Surrogate-model predictions

At the ML-HSE06 level, an extra H atom between lattice sites directly beside substitutional Cu on the Hf site in monoclinic HfO2 [P21/c] shows a complex binding energy for total charge -1 of 1.33 eV.